Estimates, from a fitted model

Each compound, then its ML-estimated relative permittivity
Pb$_{3}$Te$_{4}$: 130
Sr3LaTa3S12: 29
In$_{0.1}$Ga$_{1.9}$O$_{3}$: 11
Lu$_{0.067}$Rh$_{0.603}$Se$_{2}$: 16
Ca2LiAl4InO10: 11
K$_{3}$O$_{13}$PW$_{3}$: 14
GeNbO$_{6}$Tb: 20
Sr2GdTaO6: 28
CuTi6O13: 35
SrCe2PtO6: 18
BeP3O7 (Pnma): 5.2
BaCO$_{12}$Pd$_{3}$Se$_{3}$: 7.7
Ba$_{0.75}$Ca$_{0.25}$O (Fm$\bar{3}$m): 43
MnNd$_{2}$NiO$_{6}$: 18
SnBrI: 31
Ca$_{5}$Co$_{2}$Ge$_{6}$O$_{19}$: 12
AgMn(SO4)2: 7.8
Na$_{3}$O$_{3}$Y: 10
V$_{0.98}$P$_{0.02}$O$_{1.01}$: 13
F$_{4}$K$_{2}$ORb$_{2}$Sn: 8
Na2Ga2B2O7 (P21/c): 6.5
Rb$_{0.95}$K$_{0.05}$HgF$_{3}$: 12
C$_{0.0075}$Ti$_{0.2425}$Zr$_{0.25}$Hf$_{0.25}$Sn$_{0.25}$O$_{2}$: 27
Ga$_{0.06}$Ge$_{2}$N$_{1.94}$O: 7.5